Machine-learning estimates, not calculations

We ran ML-r2SCAN+rVV10 on LaCu₂(0001) (P6/mmm)/SiO₂(100) (P4₃2₁2) (remark: this method failed a lab check: work of separation) and found that its W_sep is 3.4 J m⁻².
We ran ML-r2SCAN+rVV10 on P63/mmc Er(0001) on P42/mnm IrO2(101) and found that its W_sep is 5.8 J m⁻².
When MoC(101̄0) (P6̄m2)/TiIr₃(110) (Pm3̄m) is calculated with ML-r2SCAN+rVV10, the W_sep is 5.3 J m⁻².
When TaTe₄(100) (P4/mcc)/Cr(100) (Im3̄m) is calculated with ML-r2SCAN+rVV10, the W_sep is 1.7 J m⁻².
We ran ML-r2SCAN+rVV10 on Fe(110)/CaSnO₃(001) (remark: this method failed a lab check: a work of adhesion's change between two substrates) and found that its W_sep is 2.4 J m⁻².
We ran ML-r2SCAN+rVV10 on Co₂MnSi(111) (Fm3̄m)/Ca₂AsI(0001) (R3̄m) (remark: this method failed a lab check: work of separation) and found that its W_sep is 0.7 J m⁻².
We ran ML-r2SCAN+rVV10 on Ta₂Se₃(101̄) (P2₁/m)/GaSb(110) (F4̄3m) (remark: this method failed a lab check: work of separation) and found that its W_sep is 0.3 J m⁻².
When NaInSe₂(101̄4) (R3̄m)/SrHfO₃(001) (Pnma) is calculated with ML-r2SCAN+rVV10, the W_sep is 0.7 J m⁻².